Calculated results with some random noise added

Formula  Symmetry  System  Theory  Remark  Result
m-ZrO2  -  complex of Ge substituting for Zr and Sr replacing a Zr atom  approximate HSE06  the host may rearrange around Ge_Zr–Sr_Zr(+1); a lower state of Ge_Zr–Sr_Zr(+1) may be missing; the host may rearrange around Sr_Zr(0)  stabilization energy of the pair in Ge_Zr(+1) + Sr_Zr(0) → Ge_Zr–Sr_Zr(+1) 0.87 eV
zinc-blende GaAs  F-43m  substitutional Te on the As site next to one C atom in place of a host As atom  approximate HSE06  -  binding energy of the 0 complex 0.32 eV